Machine-learning estimates, not calculations

According to ML-predicted HSE06, the Cu_i–Pd_Si complex in Si has a pairing energy for (Pd_Si–Cu_i)• from Pd_Si× + Cu_i• (positive = bound) of 0.5 eV. At the ML-HSE06 level, Cl on O's site next to interstitial K in β-Ga2O3 [C2/m] shows a pairing energy for neutral pair from neutral constituents (positive = bound) of -0.37 eV. According to ML-estimated HSE06, the Sc_Al–In_Al complex in corundum (Al2O3) has a pairing energy for (In_Al–Sc_Al)• from In_Al× + Sc_Al• (positive = bound) of 0.16 eV. According to ML-r2SCAN, V_Ca-mediated Ta_Ca diffusion in fluorite-type CaF2 (q = +1) has a migration barrier of 3.02 eV.